WCo2Pt in I-43m; ML-r²SCAN; interband ε2 (0.75 eV): 54
Ba₆La₂Y₂Zn₃Sn₆ in C2/m; ML-r²SCAN; vibrational free energy (200 K): -25.3 meV/atom
RhCuGa₂ in Cmcm; ML-r²SCAN; longitudinal sound speed: 5.12 km/s
CuGa in P2₁2₁2₁; ML-r²SCAN; interband ε2 (2 eV): 36.2
Ca₂AlO₂N(110) surface in Cmc2₁, from the bulk band edges; ML-HSE; electron affinity: 0.16 eV
HfPdAuSi in F-43m; ML-r²SCAN; estimated band gap with spin-orbit coupling: 0.00 eV
Hg0.5Zn0.5S/Al0.375Ga0.625As on GaAs(001); ML-HSE06 + SOC; estimated first layer's gap: 1.56 eV
RaLaCo2O5 in Pnma; ML-r²SCAN+U; elastic constant (C12): 87 GPa